Learned estimates of DFT results

Formula  Space group  System  Theory  Remark  Result
(010)-oriented Ga₃ScN₄ surface  P2/c  -  ML-r²SCAN  -  E_surf 1.22 J m⁻²
KBaInP₂  Pbcm  -  ML-r²SCAN  -  static dielectric constant ε0 15.9
amorphous SiO₂/HfO₂ stack with an oxide layer whose cations are 50% strontium and 50% vanadium  -  -  ML-r²SCAN  a learned potential made the glass; this method failed a lab check; the HfO2 is largely crystalline  ΔVth -0.622 V
YRhZnAu  Cm  -  ML-r²SCAN  -  unscreened plasma frequency 4.39 eV
amorphous iron-aluminum-boron (50 at.% Fe, 37 at.% Al and 13 at.% B)  -  -  ML-r²SCAN  a learned potential made the glass; the modulus is about 15% above a fully relaxed glass's  elastic modulus 146 GPa
two-layer CaHTe₃  -  -  ML-r2SCAN+rVV10  this method failed a lab check  separation work 0.331 J m⁻²
amorphous Si90Ta5La5 oxide  -  -  ML-r2SCAN with HSE06's shift  a learned potential made the glass; this method failed a lab check  estimated Tauc band gap 6.25 eV
amorphous Nb-Al-O (cation ratio Nb:Al = 63:37)  -  -  ML-r²SCAN  a learned potential made the glass  zero-frequency dielectric constant 15.8
Y₂(HPO₃)₃  I4₁/amd  -  ML-r²SCAN  -  CBM effective mass 2.45 m₀
Hf₂Cu₂Sn  C222₁  -  ML-r²SCAN  -  estimated E_gap 0.00 eV
BaBiO(BO₃)  Pnma  migration of the Ba vacancy, ion charge: 2, path: the easiest  ML-HSE06 on a learned potential's paths  -  Em 2.41 eV
Ca₃Ti₄TlZn₃Ru  P4/mmm  -  ML-r²SCAN  -  bulk modulus B0 64 GPa